Neural-network predictions for materials that may not exist.

With ML-r2SCAN, we obtain for Y₃AgZn₃Sn₂ in #189 a 633 nm reflectance of 52.7 %.
With ML-r2SCAN, we obtain for Zr₅IrSb₃ in #193 a 633 nm reflectance of 53.2 %.
Calculations on Ti₂Er in #189 with ML-r2SCAN yield a 633 nm reflectance of 57.7 %.
Calculations on Hf₃Mn₃Ge₂Ti in #189 with ML-r2SCAN yield a 633 nm reflectance of 52.6 %.
Calculations on YPd₆Sn in #123 with ML-r2SCAN yield a 633 nm reflectance of 58.1 %.
With ML-r2SCAN, we obtain for GaFe10IrPt12 in P21/c a 633 nm reflectance of 60.5 %.
Calculations on Te₂Au₄Al₃ in #64 with ML-r2SCAN yield a 633 nm reflectance of 54.6 %.
Calculations on YMgRh₄Cu₂ in #123 with ML-r2SCAN yield a 633 nm reflectance of 58.2 %.
Calculations on Ag₃GeBr₂F₆ in #12 with ML-r2SCAN yield a 633 nm reflectance of 7.2 %.
With ML-r2SCAN, we obtain for BaNdPd₇ in #123 a 633 nm reflectance of 47.9 %.
Calculations on SrCd3Pt in Pm-3m with ML-r2SCAN yield a 633 nm reflectance of 45.8 %.
With ML-r2SCAN, we obtain for PtAg₆Rh in #123 a 633 nm reflectance of 63.8 %.
Calculations on Rh₇Ga₄Al in #164 with ML-r2SCAN yield a 633 nm reflectance of 52.7 %.
With ML-r2SCAN+rVV10, we obtain for BaPa in #186 a 633 nm reflectance of 57.5 %.
Calculations on V₂MnNIr₂Nb₂ in #5 with ML-r2SCAN yield a 633 nm reflectance of 58.0 %.
Calculations on PbAlAuIn in #47 with ML-r2SCAN yield a 633 nm reflectance of 77.7 %.
Calculations on BaMg₃Ir in #21 with ML-r2SCAN yield a 633 nm reflectance of 45.6 %.
Calculations on LuHg in #221 with ML-r2SCAN yield a 633 nm reflectance of 49.3 %.
Calculations on AuTi3Te6 in R-3 with ML-r2SCAN yield a 633 nm reflectance of 39.1 %.
Calculations on MnPd₁₄In in #123 with ML-r2SCAN yield a 633 nm reflectance of 67.6 %.
With ML-r2SCAN, we obtain for Mg₇Ag₂Ga in #156 a 633 nm reflectance of 68.3 %.
Calculations on Sm2Fe2B2C in C2/m with ML-r2SCAN yield a 633 nm reflectance of 47.5 %.
Calculations on Y₁₄Mg₁₄V₈Ga₂₁Sn in #164 with ML-r2SCAN yield a 633 nm reflectance of 54.0 %.
With ML-r2SCAN, we obtain for ZnFePd3Se3 in R-3m a 633 nm reflectance of 48.7 %.